# Estimates from a network trained on simulations for known or invented materials (not simulated directly)

We ran ML-r2SCAN on the Al host with F solute at T = 750 K and found that its Gibbs free energy of grain boundary segregation is -0.73 eV.
When the Ta host with Br solute at T = 500 K is calculated with ML-r2SCAN, the Gibbs free energy of grain boundary segregation is -1.58 eV.
When the Cu host with S solute at T = 800 K is calculated with ML-r2SCAN, the Gibbs free energy of grain boundary segregation is -0.94 eV.
We ran ML-r2SCAN on the Ni host with Hg solute at T = 800 K and found that its Gibbs free energy of grain boundary segregation is -0.79 eV.